crystal & space group & system & functional & result \\
\hline
MgTa2O6 & P42/mnm & (100) surface & ML-r2SCAN+rVV10 & surface energy 1.4 J/m2 \\
Sr9FeHgS9 & Pn-3 & - & ML-r2SCAN+rVV10 & energy of formation -2.1 eV/atom \\